In0.3125Ga0.6875N–In0.1875Al0.375Ga0.4375N heterointerface grown on AlN(10−10) by ML-HSE06+SOC (remark: this method failed a lab check) => electron barrier from the first layer into the second 0.68 eV